Surrogate-model predictions

monoclinic hafnia, Mo$_{\mathrm{Hf}}$–Si$_{\mathrm{Hf}}$ pair by estimated HSE06 (remark: shallow levels aren't counted) => charge-state transition level (3−/2−) referenced to the VBM 5.36 eV